{"formula": "a-Zr0.8Hf0.14Al0.06OxNy (N/(N+O) = 0.14)", "xc": "ML-r2SCAN with HSE06's shift", "remark": "a learned potential made the glass; this method failed a lab check", "predicted band gap energy by the Tauc method [eV]": 3.9}